Machine-learning estimates, not calculations

## BaNbO3(100)/Pd3Sn(111)
surrogate r2SCAN+rVV10 results
interfacial work of separation: 1.6 J/m²

## Pm-3m LuPd(100) on P63/mmc Sr(10-11)
surrogate r2SCAN+rVV10 results
interfacial work of separation: 1.9 J/m²

## SrNbO3(100)/NbIr(100)
surrogate r2SCAN+rVV10 results
interfacial work of separation: 3.5 J/m²

## P63/mmc V2GaC(0001) on P-6m2 MoC(10-10)
surrogate r2SCAN+rVV10 results
interfacial work of separation: 6.5 J/m²

## Fd-3m Bi2Ru2O7(111) on Fm-3m AcH2(111)
surrogate r2SCAN+rVV10 results
interfacial work of separation: 3.8 J/m²

## ZrPtGe(100)/Sm2O2S(01-11)
surrogate r2SCAN+rVV10 results
remark: this method failed a lab check: work of separation
interfacial work of separation: 2.1 J/m²

## P63/mmc Nd(0001) on Pnma Co2Si(001)
surrogate r2SCAN+rVV10 results
interfacial work of separation: 3.5 J/m²

## RuAl(111)/SnO2(100)
surrogate r2SCAN+rVV10 results
remark: this method failed a lab check: work of separation
interfacial work of separation: 2.2 J/m²